Surrogate-model predictions

estimated HSE06 run on θ-Al2O3, W_Al-V_Al pair in charge state -2 finished: migration enthalpy = 3.25 eV